Compound	Space group	Functional	Remark	Result
Si$_{0.68}$Zr$_{0.32}$O$_{0.56}$N$_{0.96}$ glass	-	ML-r²SCAN+rVV10	a learned potential made the glass	modulus of elasticity 160 GPa
CaLiCuTe2	P3m1	ML-HSE06+D3	-	predicted bandgap 2.05 eV